Rough figures, taken from calculations and perturbed at random

Formula & Space group & System & Functional & Binding energy (positive if they attract) (B_Si(-1) + Sn_Si(0) → B_Si–Sn_Si(-1)) [eV] \\
\hline
alpha-quartz SiO2 & P3221 & one B atom in place of a host Si atom immediately neighbouring Sn at a site normally held by Si & approximate HSE06 & 0.66 \\